Values estimated by a neural network for materials that may not exist (not simulated directly):

According to ML-DFT-r2SCAN, orthorhombic La5Y3O12 [I2_12_12_1] (T = 300 K) has a frequency below which heat is carried (50%) of 45.4 cm-1. According to ML-DFT-r2SCAN, tetragonal La2NiPd3Al4 [I4/m] has a plasmonic quality −ε1/ε2 at 633 nm of 0.57. At the ML-r2SCAN+U+rVV10 level, MgBe4Cu3O8 [Pmmm] shows a Young's modulus of 234 GPa. According to ML-r2SCAN+rVV10, La6AsPd5 [C2/m] has a reflectance (550 nm) of 43.2 %. According to ML-DFT-r2SCAN, cubic CdZn7S8 [F-43m] has a hole Frohlich coupling of 1.16. At the ML-DFT-r2SCAN level, tetragonal ScHf2Ge2 [P4/mbm] shows an elastic constant (C66) of 75.6 GPa. According to ML-r2SCAN+U, orthorhombic FeNiC2O6 [Pmm2] has a vibrational free energy (1000 K) of -124 meV/atom. At the ML-DFT-r2SCAN level, monoclinic Zn4GePd2Pb3O16 [C2/c] shows a minimum lattice thermal conductivity of 1.12 W/(m K). According to ML-DFT-r2SCAN, monoclinic Gd6Ge3Cl5 [C2/m] has a states at Fermi level of 0.201 per eV per atom. At the ML-DFT-r2SCAN level, orthorhombic Sr3Y3Ga4Si6 [Cmcm] shows a states at Fermi level of 0.372 per eV per atom. According to ML-r2SCAN+rVV10 shifted to the HSE06 gap, monoclinic C11H11BrFeSi [Cc] has a birefringence at 589 nm of 0.085. According to ML-DFT-r2SCAN, Cs2LaYO4 [C2/c] has a density of 5.81 g/cm³. At the ML-r2SCAN+U level, monoclinic RbCrRuO6 [P2_1/c] shows a mean field temperature of 357 K. According to ML-DFT-r2SCAN, the (100) surface of BaKF3 [Pnma] (from the bulk band edges) has an electron affinity of 0.13 eV. At the ML-r2SCAN+U+rVV10 shifted to the HSE06 gap level, monoclinic NiMnH4 [P2/m] shows a direct absorption at 589 nm of 9.9 per μm. At the ML-r2SCAN + spin-orbit coupling level, monoclinic Cs2NaTl3Cl6 [C2/m] shows a valence spin splitting of 0.00 meV.